ML-r²SCAN predicts that the (10-11) surface of TiTaN2 in P-3m1 has a surface formation energy of 1.86 J/m².
ML-r2SCAN+rVV10 predicts that orthorhombic Al5 As3 O1 S2(110) surface in Pmc2₁ has a surface formation energy of 0.77 J/m².
ML-r²SCAN gives tetragonal Hg1 Pb3(001) surface in P4/mmm a surface formation energy of 0.30 J/m².
ML-r2SCAN+D4 gives the (001) surface of Zr4PSO4 in I4/mmm a surface formation energy of 0.61 J/m².
ML-r2SCAN+rVV10 predicts that the (101) surface of TiSb15Bi8P8 in C2 has a surface formation energy of 0.45 J/m².
ML-r²SCAN gives monoclinic Fe1 Si2 Sr1(001) surface in P2₁/m a surface formation energy of 0.95 J/m².
ML-r2SCAN+rVV10 gives the (0001) surface of ZrSi2 in P6/mmm a surface formation energy of 1.54 J/m².
ML-r²SCAN gives cubic Mg1 Pd6 Sb1(100) surface in Fm-3m a surface formation energy of 1.45 J/m².